Surrogate-model predictions for known or invented materials.

At the ML-r²SCAN with hybrid band edges level, a-Tm₀.₉Ga₀.₁O₁.₅ on an InAs substrate (remark: a learned potential made the glass; this method failed a lab check; 4f levels left out) shows a conduction band discontinuity (insulator relative to the semiconductor) of 3.06 eV.

At the ML-r²SCAN with hybrid band edges level, a-Ba₀.₆Hf₀.₄O₁.₄ on a single-layer MoSe₂ substrate (remark: a learned potential made the glass; this method failed a lab check) shows a conduction band discontinuity (insulator relative to the semiconductor) of 3.12 eV.

According to ML-r²SCAN with hybrid band edges, a-Al₀.₉Nb₀.₁O₁.₆ on a single-layer WSe₂ substrate (remark: a learned potential made the glass; this method failed a lab check) has a conduction band discontinuity (insulator relative to the semiconductor) of 1.01 eV.

At the ML-r²SCAN with hybrid band edges level, amorphous Si0.8Zr0.2O2 on 4H-SiC (remark: a learned potential made the glass; this method failed a lab check) shows a conduction band discontinuity (insulator relative to the semiconductor) of 2.38 eV.

According to ML-r²SCAN with hybrid band edges, a-Ta₀.₆La₀.₄O₁.₈N₀.₂ on a SiGe substrate (remark: a learned potential made the glass; this method failed a lab check) has a conduction band discontinuity (insulator relative to the semiconductor) of 1.49 eV.

According to ML-r²SCAN with hybrid band edges, amorphous Ti0.7Si0.3O2 on Ge (remark: a learned potential made the glass; this method failed a lab check) has a conduction band discontinuity (insulator relative to the semiconductor) of 1.64 eV.

At the ML-r²SCAN with hybrid band edges level, amorphous Ge0.9Ga0.1O1.95 on Si3Ge (remark: a learned potential made the glass; this method failed a lab check) shows a conduction band discontinuity (insulator relative to the semiconductor) of 0.70 eV.

According to ML-r²SCAN with hybrid band edges, a-Ti₀.₈Ga₀.₂O₁.₆₃N₀.₁₈ on a single-layer MoS₂ substrate (remark: a learned potential made the glass; this method failed a lab check) has a conduction band discontinuity (insulator relative to the semiconductor) of 0.54 eV.

According to ML-r²SCAN with hybrid band edges, a-La₀.₈Ti₀.₂O₁.₆ on a Ga₂AsSb substrate (remark: a learned potential made the glass; this method failed a lab check) has a conduction band discontinuity (insulator relative to the semiconductor) of 2.56 eV.

According to ML-r²SCAN with hybrid band edges, amorphous Al0.5Hf0.5O1.27N0.32 on monolayer MoSe2 (remark: a learned potential made the glass; this method failed a lab check) has a conduction band discontinuity (insulator relative to the semiconductor) of 1.70 eV.

At the ML-r²SCAN with hybrid band edges level, a-Hf₀.₆Pr₀.₄O₁.₃₁N₀.₃₃ on a GaN substrate (remark: a learned potential made the glass; this method failed a lab check; 4f levels left out) shows a conduction band discontinuity (insulator relative to the semiconductor) of 1.39 eV.

According to ML-r²SCAN with hybrid band edges, a-BaO on a Ga₂AsP substrate (remark: a learned potential made the glass; this method failed a lab check) has a conduction band discontinuity (insulator relative to the semiconductor) of 0.60 eV.

At the ML-r²SCAN with hybrid band edges level, a-Ca₀.₉Al₀.₁O₁.₀₅ on a single-layer MoSe₂ substrate (remark: a learned potential made the glass; this method failed a lab check) shows a conduction band discontinuity (insulator relative to the semiconductor) of 2.88 eV.

According to ML-r²SCAN with hybrid band edges, amorphous Y0.7Sc0.3O1.09N0.27 on monolayer WSe2 (remark: a learned potential made the glass; this method failed a lab check) has a conduction band discontinuity (insulator relative to the semiconductor) of 2.48 eV.

At the ML-r²SCAN with hybrid band edges level, amorphous LaYO3 on monolayer MoSe2 (remark: a learned potential made the glass; this method failed a lab check) shows a conduction band discontinuity (insulator relative to the semiconductor) of 3.28 eV.

At the ML-r²SCAN with hybrid band edges level, a-Al₂Be₂O₅ on a Si substrate (remark: a learned potential made the glass; this method failed a lab check) shows a conduction band discontinuity (insulator relative to the semiconductor) of 2.06 eV.